Estimates for ideal, clean interfaces

ML-r²SCAN+rVV10 run on HoHg (100) deposited on WO3 (001) (remark: this method failed a lab check: work of separation) finished: work of separation W_sep = 3.9 J/m2
ML-r²SCAN+rVV10 run on LaH2 (110) deposited on Sb2AsS2 (20-1) (remark: this method failed a lab check: work of separation) finished: work of separation W_sep = 1.48 J/m2
ML-r²SCAN+rVV10 run on PdCu3 (100) deposited on Ta4AlC3 (0001) finished: work of separation W_sep = 4.53 J/m2
ML-r²SCAN+rVV10 run on TiSe2 (0001) deposited on CdCl2 (0001) (remark: this method failed a lab check: work of separation) finished: work of separation W_sep = 0.22 J/m2
ML-r²SCAN+rVV10 run on TiRe (100) deposited on BaPdS2 (110) (remark: this method failed a lab check: work of separation) finished: work of separation W_sep = 3.29 J/m2
ML-r²SCAN+rVV10 run on SmRh (110) deposited on CuInTe2 (110) (remark: this method failed a lab check: work of separation) finished: work of separation W_sep = 1.69 J/m2
ML-r²SCAN+rVV10 run on Li2S (110) deposited on Si (100) finished: work of separation W_sep = 1.26 J/m2
ML-r²SCAN+rVV10 run on P42/mnm MoO2(001) on P42/nmc HfO2(100) (remark: this method failed a lab check: work of separation) finished: work of separation W_sep = 1.66 J/m2
ML-r²SCAN+rVV10 run on BaBiO3 (001) deposited on KPrO2 (0001) finished: work of separation W_sep = 1.06 J/m2
ML-r²SCAN+rVV10 run on NiAl (110) deposited on HfTe2 (0001) finished: work of separation W_sep = 0.48 J/m2
ML-r²SCAN+rVV10 run on AgScO2 (01-12) deposited on cubic GaN (110) finished: work of separation W_sep = 1.67 J/m2
ML-r²SCAN+rVV10 run on W2C (101) deposited on CuBSe2 (101) (remark: this method failed a lab check: work of separation) finished: work of separation W_sep = 2.6 J/m2